Machine-learning estimates, not calculations

- HfZrO4 in Pc, S migration by the interstitial mechanism, ordered ferroelectric, charge 0: estimated HSE06 kinetic barrier to long-range diffusion 0.99 eV
- 2H-AlN, nearest-neighbor pair of a scandium atom occupying an aluminum site and cadmium at an aluminum site: surrogate HSE06 binding energy of the pair in charge state +1 0.07 eV
- alpha-quartz SiO2 in P3221, nearest-neighbor pair of Y replacing a Si atom and Ge at a Si site: estimated HSE06 binding energy (positive if they attract) (Ge_Si(0) + Y_Si(-1) → Ge_Si–Y_Si(-1)) 0.01 eV
- monoclinic Ga2O3, nearest-neighbor pair of a S_O substitution and Mo substituting for Ga: ML-estimated HSE06 (remark: shallow levels aren't counted) E(+6/+5) − E_VBM 0.48 eV
- 4H-SiC, Al on Si's site next to Cl on C's site: ML-estimated HSE06 complex binding energy with E_F at mid-gap 2.08 eV
- diamond, O-on-C substitution and Cl at an interstitial site side by side: ML-estimated HSE06 (remark: shallow levels aren't counted) transition level for +1/0 relative to the VBM 2.18 eV
- cubic In2O3, 1NN complex of the Y-on-In substitution with Ga occupying one In site: ML-predicted HSE06 association energy for Ga_In(0) + Y_In(0) → Ga_In–Y_In(0) 0.04 eV
- bulk 2H-MoS2, vacancy on the Mo site beside As on the Mo site: surrogate HSE06 neutral-state association energy 1.04 eV
- silicon, single Ag atom replacing Si as a nearest neighbour of substitutional C on the Si site: ML-HSE06 (remark: shallow levels aren't counted) 0/-1 ionization level above the VBM 0.65 eV
- Al2O3 in C2/m, migration of interstitial Ta, θ-phase, charge +3: ML-r2SCAN diffusion barrier 2 eV
- In0.5Ga0.5As, with In and Ga in alternate (001) planes (the real alloy is mostly random), nearest-neighbour pair of an extra Cu atom between lattice sites and Cl on the As sublattice: ML-HSE06 (remark: shallow levels aren't counted) ε(+3/+1) referenced to the valence band edge 0.19 eV
- BN in F-43m, Se_N-Zn_B complex: ML-estimated HSE06 (remark: shallow levels aren't counted) ε(+1/0) measured down from the conduction band edge 5.15 eV
- zinc-blende SiGe, Be_i interstitial beside S substituting for Si, an ordered alloy: estimated HSE06 binding energy (positive if they attract) (S_Si(+2) + Be_i(0) → S_Si–Be_i(+2)) 0.49 eV
- zinc-blende InP, extra Li atom between lattice sites adjacent to Cu occupying one In site: ML-HSE06 (remark: shallow levels aren't counted) location of ε(0/-1) above the valence band edge 0.13 eV
- monoclinic ZrO2, nearest-neighbor pair of interstitial K and a S atom occupying an O site: estimated HSE06 charge-neutral pair binding energy 0.34 eV
- wurtzite GaN, nearest-neighbor pair of F in place of one N atom and substitutional As on the Ga sublattice: estimated HSE06 binding energy for E_F pinned at mid-gap -0.35 eV
- zinc-blende ZnS, nearest-neighbour pair of Al at a site normally held by Zn and a single Lu atom replacing Zn: estimated HSE06 reaction energy gain for Al_Zn(+1) + Lu_Zn(-1) → Al_Zn–Lu_Zn(0) 0.58 eV
- 2H-WSe2, N on Se's site next to P on Se's site: ML-predicted HSE06 binding energy of the 0 complex 0.37 eV
- A-La2O3, 1NN complex of an interstitial K atom with the Al_La substitutional defect: surrogate HSE06 energy lowering upon pairing, Al_La(-1) + K_i(+1) → Al_La–K_i(0) 0.56 eV
- bixbyite Sc2O3, complex formed by Mo substituting for Sc and a vanadium interstitial defect: estimated HSE06 (remark: shallow levels aren't counted) trap level E_t − E_v (+/0) 4.32 eV
- HfO2, N(i) in charge state -3, monoclinic: estimated r2SCAN diffusion barrier 2.07 eV
- cuprite (Cu2O), potassium atom at an interstitial site paired with an extra, interstitial lithium atom: ML-predicted HSE06 neutral-state association energy 0.02 eV
- InGaZnO4 in P2/m, Ag on Ga's site next to Sr on Ga's site, an ordered alloy: ML-HSE06 binding energy (positive if they attract) (Ag_Ga(0) + Sr_Ga(0) → Ag_Ga–Sr_Ga(0)) 0.6 eV
- zinc-blende GaAs in F-43m, nearest-neighbour configuration of Mo at a site normally held by Ga and the Ca-on-Ga substitution: ML-HSE06 energy lowering upon pairing, Ca_Ga(-1) + Mo_Ga(+1) → Ca_Ga–Mo_Ga(0) 0.38 eV